{"compound": "amorphous Ge14Sb11Se75", "method": "ML-r²SCAN+rVV10", "remark": "a learned potential made the glass", "energy of formation from the elements [eV per atom]": -0.10}
{"compound": "a-Al6Pt14W80", "method": "ML-DFT-r2SCAN", "remark": "a learned potential made the glass", "energy of formation from the elements [eV per atom]": 0.24}
{"compound": "non-crystalline TiO2-ZrO2-Ta2O5-Al2O3 (38 mol% ZrO2, 14.1 mol% Ta2O5 and 8.6 mol% Al2O3, balance TiO2)", "method": "ML-r²SCAN+rVV10", "remark": "a learned potential made the glass", "energy of formation from the elements [eV per atom]": -3.33}
{"compound": "amorphous B59Si21Mg20 oxide", "method": "ML-r²SCAN+rVV10", "remark": "a learned potential made the glass", "energy of formation from the elements [eV per atom]": -2.70}
{"compound": "non-crystalline In2O3-SiO2-Al2O3 (40 mol% SiO2 and 9.6 mol% Al2O3, balance In2O3)", "method": "ML-r²SCAN+rVV10", "remark": "a learned potential made the glass", "energy of formation from the elements [eV per atom]": -2.27}
{"compound": "amorphous Si55Y27Sc18 oxide", "method": "ML-r²SCAN+rVV10", "remark": "a learned potential made the glass", "energy of formation from the elements [eV per atom]": -3.36}
{"compound": "non-crystalline In0.78Ge0.17Si0.05O1.61", "method": "ML-r²SCAN+rVV10", "remark": "a learned potential made the glass", "energy of formation from the elements [eV per atom]": -1.85}
{"compound": "amorphous Al61B22Si17 oxynitride with 14% N", "method": "ML-r²SCAN+rVV10", "remark": "a learned potential made the glass", "energy of formation from the elements [eV per atom]": -2.72}
{"compound": "amorphous Ta83Ti17 oxide", "method": "ML-r²SCAN+rVV10", "remark": "a learned potential made the glass", "energy of formation from the elements [eV per atom]": -3.07}
{"compound": "amorphous Sc55Al37Sn8 oxide", "method": "ML-r²SCAN+rVV10", "remark": "a learned potential made the glass", "energy of formation from the elements [eV per atom]": -3.39}
{"compound": "non-crystalline Co29Si52Ta19", "method": "ML-DFT-r2SCAN", "remark": "a learned potential made the glass", "energy of formation from the elements [eV per atom]": -0.26}
{"compound": "non-crystalline Hf0.58Ti0.42OxNy (N/(N+O) = 0.5)", "method": "ML-r²SCAN+rVV10", "remark": "a learned potential made the glass", "energy of formation from the elements [eV per atom]": -2.58}